Learned estimates of DFT results for known or invented materials (not simulated directly):

We ran ML-PBEsol+SOC on IrCo<sub>4</sub> in Imma, orthorhombic and found that its phonon-limited resistivity at 300 K is 12.8 μΩ cm.